- Hf2Ga3–GaAs(110) interface: ML-r2SCAN energy per unit interface area 0.87 J m-2
- Mg2Y–6H-SiC(0001) interface: ML-r2SCAN energy per unit interface area 0.99 J m-2
- Er5Si3 on Si(001), with segregated Al: ML-r2SCAN energy per unit interface area 0.56 J m-2
- Re–O-terminated diamond(110) interface: ML-r2SCAN energy per unit interface area 0.67 J m-2